Estimated by a model fitted to DFT

Q: What does ML-r²SCAN+rVV10 give for P63/mmc MoTe2(0001) on R-3m TlBiTe2(0001)?
A: The ideal work of separation (W_sep) is 0.27 J m-2.